{"compound": "NpP₄S₁₀Br₅", "space_group": "P1̄, No. 2", "method": "ML-HSE", "estimated band gap with spin-orbit coupling [eV]": 2.1}
{"compound": "LaY3SnSb3", "space_group": "R3m", "method": "ML-r²SCAN", "reflectance (633 nm) [%]": 35}
{"compound": "Rb₃EuSi₂O₇", "space_group": "P6₃/mmc, No. 194", "method": "ML-r2SCAN shifted to the HSE06 gap", "refractive index at 589 nm (across c)": 1.6}
{"compound": "Sc₆Ni₃Ag₂AuC₃", "space_group": "C2/c, No. 15", "method": "ML-r²SCAN", "rms Fermi velocity [×10⁵ m/s]": 2.6}
{"compound": "Sr4MoCO9", "space_group": "Ima2", "method": "ML-r2SCAN+U+rVV10", "density [g/cm³]": 4.6}
{"compound": "tetragonal tin dioxide (101) with a tantalum nitride (101̄0) [P6̄m2] overlayer", "method": "ML-r2SCAN+rVV10 with HSE06 band edges", "remark": "this method failed a lab check", "hole barrier [eV]": 2.9}
{"compound": "AlCo₃Ag", "space_group": "R3̄c, No. 167", "method": "ML-r²SCAN", "states at Fermi level with spin-orbit coupling [per eV per atom]": 0.58}
{"compound": "Mn5Co4Au4Sn", "space_group": "Cmmm", "method": "ML-r²SCAN", "lowest plasma frequency [eV]": 3.6}
{"compound": "FeSi-type cobalt monosilicide (110) covered by beryllium (0001)", "method": "ML-r2SCAN+rVV10", "remark": "this method failed a lab check", "contact angle [degrees]": 65}
{"compound": "LiCdF6", "space_group": "P-1", "method": "ML-r²SCAN", "electron density of states mass [m_e]": 15}
{"compound": "MgCoW3O8", "space_group": "P21", "method": "ML-r2SCAN+U", "Curie Weiss temperature [K]": -82}
{"compound": "Cs₂LiAlH₆", "space_group": "P3̄m1, No. 164", "method": "ML-r2SCAN shifted to the HSE06 gap", "refractive index at 589 nm": 1.8}
{"compound": "Rb₂ZnCl₄ (rubidium zinc chloride)", "space_group": "Pnma, No. 62", "method": "ML-r2SCAN+rVV10 shifted to the HSE06 gap", "estimated onset above band gap [eV]": 0.11}
{"compound": "NdZnIr14Pd2", "space_group": "P31m", "method": "ML-r²SCAN", "states at Fermi level with spin-orbit coupling [per eV per atom]": 1.0}
{"compound": "Ga₂CuTe₂PtRh₂", "space_group": "I4/mmm, No. 139", "method": "ML-r²SCAN", "resistivity times mean free path along best axis [×10⁻¹⁶ Ω m²]": 13}
{"compound": "AlInHgSb₄", "space_group": "P2₁, No. 4", "method": "ML-r2SCAN and r2SCAN+rVV10", "refractive index": 4.0}
{"compound": "La₂Co₃Ge", "space_group": "P6̄m2, No. 187", "method": "ML-r²SCAN", "spin polarisation at Fermi level [%]": -10}
{"compound": "La2AgGa3In4", "space_group": "P-4m2", "method": "ML-r²SCAN", "plasmonic quality −ε1/ε2 at 633 nm": 0.1}
{"compound": "NaBe₄AsO₇", "space_group": "P6₃mc, No. 186", "method": "ML-r²SCAN", "r2SCAN gap without the coupling [eV]": 4.3}
{"compound": "Zr₃Cr₄Ag₄", "space_group": "Pnma, No. 62", "method": "ML-r²SCAN", "cohesive energy with spin-orbit coupling [eV/atom]": 3.8}
{"compound": "NbPdB", "space_group": "Cmcm, No. 63", "method": "ML-r²SCAN", "lowest plasmon [eV]": 19}
{"compound": "MnSnS₂", "space_group": "P4̄m2, No. 115", "method": "ML-r2SCAN+rVV10", "widest phonon gap [cm-1]": 20}
{"compound": "AlPON₂", "space_group": "C2/c, No. 15", "method": "ML-r²SCAN", "estimated gap slope with log volume [eV]": -6.1}
{"compound": "Ba₃Zn₆Cu₇Ni₃Ag₆", "space_group": "R3m, No. 160", "method": "ML-r2SCAN+rVV10", "rms Fermi velocity [×10⁵ m/s]": 5.1}
{"compound": "Ir3Mn4Al7", "space_group": "C2/m", "method": "ML-r²SCAN", "absorption of a small sphere in water (700 to 1350 nm) [μm²/μm³]": 5.0}
{"compound": "K₂NiCoF₆", "space_group": "P2₁/c, No. 14", "method": "ML-r2SCAN shifted to the HSE06 gap", "direct absorption at 589 nm [per μm]": 0}
{"compound": "Y₈Os₃Au₂", "space_group": "C2/m, No. 12", "method": "ML-r²SCAN", "lowest plasma frequency [eV]": 1.8}
{"compound": "TiMnIr₂", "space_group": "Fm3̄m, No. 225", "method": "ML-r²SCAN", "size of the spin polarisation at Fermi level [%]": 47}
{"compound": "Pd4Si3", "space_group": "I4/mmm", "method": "ML-r²SCAN", "interband ε2 (3 eV)": 12}
{"compound": "Ca₂LaCu₂GaO₇", "space_group": "Ima2, No. 46", "method": "ML-r2SCAN shifted to the HSE06 gap", "refractive index at long wavelengths": 2.1}
{"compound": "Ba₆Sc₂Te₃O₁₈", "space_group": "Immm, No. 71", "method": "ML-r²SCAN", "gap slope with pressure [meV/GPa]": 48}
{"compound": "HfSn₃C₄F₃₂", "space_group": "C2/m, No. 12", "method": "ML-r2SCAN shifted to the HSE06 gap", "onset of direct absorption at 10 per μm [eV]": 8.3}